Crystal, Space group, Method, Result
Mg3Ni2HO10, P1, ML-HSE, electronic dielectric constant 4.42
Ba5P4O15, P-3m1, ML-HSEsol, electronic dielectric constant 2.87
MgAl2VSiO7, P4mm, ML-HSE, electronic dielectric constant 2.96
BeSiNP, I212121, ML-r²SCAN, electronic dielectric constant 6.51
YNbO4, C2/c, ML-r2SCAN and HSE06, electronic dielectric constant 4.27
Li25MgN7O3, P-31m, ML-r²SCAN, electronic dielectric constant 4.11
H24C33S2N4O4, P213, ML-HSE, electronic dielectric constant 2.87
Fe4B6O15, R3, ML-HSE, electronic dielectric constant 3.47
LaGa2CoO6, R32, ML-r²SCAN, electronic dielectric constant 5.34
Cs3Ca2HgF9, P-3m1, ML-r2SCAN and r2SCAN+rVV10, electronic dielectric constant 2.37
CsHf3USn3BrO15, P-1, ML-r²SCAN, electronic dielectric constant 3.37
KLuS2, R-3m, ML-HSE, electronic dielectric constant 4.39
Nd4O4Te3, Amm2, ML-r²SCAN, electronic dielectric constant 9.5
SrMg2B18, Cc, ML-r²SCAN, electronic dielectric permittivity εel (r2SCAN meta-GGA) 8.8
Cs3Se3O8F7, P21/m, ML-r2SCAN and r2SCAN+rVV10, electronic dielectric constant 2.27
Sr3(BS3)2, R-3c, ML-HSE, electronic dielectric constant 4.08
CuCoS2, R-3m, ML-r²SCAN, electronic dielectric constant 12.5
Ba2ZrO4, Pnma, ML-HSE, electronic dielectric constant 3.42
CaZnOS, Cmc21, ML-r2SCANh, electronic dielectric constant 4.20
RbCu3Te2, P-3m1, ML-r²SCAN, electronic dielectric permittivity εel (r2SCAN meta-GGA) 6.30
La2Nd3Sc3O12, Ia-3d, ML-HSE, electronic dielectric constant 3.74
SrCd2As2, P-3m1, ML-r2SCAN and r2SCAN+rVV10, electronic dielectric constant 11.2
Sr2NpP3, C2/c, ML-r²SCAN, electronic dielectric constant 11.8
Sr3P6O6N8, P-3, ML-HSE, electronic dielectric constant 3.39
Hf(CN2)F2, P4/mmm, ML-r2SCANh, electronic dielectric constant 3.26
Ge4SnS6, Cc, ML-r²SCAN, electronic dielectric permittivity εel (r2SCAN meta-GGA) 7.85
Ra4Sr2Sn5TiO18, P-3m1, ML-r²SCAN, electronic dielectric permittivity εel (r2SCAN meta-GGA) 4.41
RbAmO3, Pm-3m, ML-r²SCAN, electronic dielectric constant 6.00
Ba2HfO4, P42/ncm, ML-r²SCAN, electronic dielectric constant 4.08
SrCr2O7, P42/nmc, ML-HSE, electronic dielectric constant 2.94
TaNb2Sb3O15, I422, ML-HSE, electronic dielectric constant 4.02
MgSbO3, R-3, ML-r2SCAN+U, electronic dielectric constant 4.21